- B4NiY (I4/mmm): ML-r2SCAN formation energy -0.61 eV/atom
- (312) InNb6Ta surface (Pm-3): ML-r2SCAN work function 3.84 eV
- Rb3Al8SbAs9 (R-3m): ML-HSE06+D3 formation energy -0.56 eV/atom
- HfSSe2Sr4 (P2/m): ML-r2SCAN shear modulus 25.0 GPa
- amorphous HfO2 with a crystalline MnN overlayer, with 4.5 interfacial O atoms per nm²: ML-r2SCAN (remark: a learned potential made the glass; this method failed a lab check) effective work function 5.20 eV
- As2K2O8Sn (P-1): ML-r2SCAN hole mass 10.0 m_e
- (10-12) LiS6Ti3 surface (P-3m1): ML-r2SCAN+rVV10 work function 5.30 eV
- P63/mcm Ti5Si3(10-10) on top of F-43m LiAlSi(110): ML-r2SCAN+rVV10 with HSE06 band edges (remark: this method failed a lab check) electron barrier 0.18 eV
- a-Si0.66K0.25Ga0.09Ox: ML-r2SCAN+rVV10 (remark: a learned potential made the glass) formation energy -2.80 eV/atom
- hexagonal Be3N2, Li_Be: an ML model of the study of a defect (r2SCAN, against HSE06's band edges, with one trapped carrier's self-interaction removed) (remark: further charges may be stable) defect's formation energy in mid-gap, under the growth that favours it 0.01 eV
- bilayer of TiSbS: ML-r2SCAN+rVV10 (remark: this method failed a lab check) work of separation 0.413 J/m²
- Mg2ZnO3 (Imm2), interstitial Mg: ML-DD-RSH-CAM (remark: further charges may be stable) transition level above valence band (+1/0) 5.84 eV
- Cr(110) on Si3N4(0001) (β-silicon nitride structure): ML-r2SCAN+rVV10 with HSE06 band edges electron barrier 3.53 eV
- amorphous ZrO2 with a Zr3Sn overlayer, with 4.5 interfacial O atoms per nm²: ML-r2SCAN (remark: a learned potential made the glass; this method failed a lab check) effective work function 3.61 eV
- Ia-3 Sc2O3(100)/F-43m CdTe(110) heterojunction: ML-r2SCAN+rVV10 with HSE06 band edges valence offset (film less substrate) -2.29 eV
- a-AlSiMgOx (Al:Si:Mg = 85:12:3): ML-r2SCAN+rVV10 (remark: a learned potential made the glass) formation energy -3.18 eV/atom
- 1L-BiOBr supported on TaS2: ML-r2SCAN+rVV10 unrelaxed work of separation 0.23 J/m²
- BaSnO3/LaGa0.5Sc0.5O3 on KSbO3(001): an ML model of a dielectric-dependent hybrid+SOC (remark: this method failed a lab check) electron barrier from the first layer into the second 3.33 eV
- 1L-phosphorene supported on NbSe2: ML-r2SCAN+rVV10 with HSE06 band edges (remark: this method failed a lab check) electron barrier 1.33 eV
- C14H14N2O2W (P-1): ML-r2SCAN+rVV10 hole mass 12.7 m_e
- Bi3S4I (C2/m): ML-r2SCAN static dielectric constant 44.6
- amorphous Ti43Nb38La19 oxide: ML-r2SCAN+rVV10 (remark: a learned potential made the glass) Young's modulus 93 GPa
- (10-10) CsSbZn surface (P63/mmc), from the bulk band edges: ML-HSE06 ionization energy 2.87 eV
- Ca3S4Sn (Pm-3m), F_S: ML-r2SCAN+rVV10 with HSE06 band edges (remark: further charges may be stable) transition level above valence band (+1/0) 0.84 eV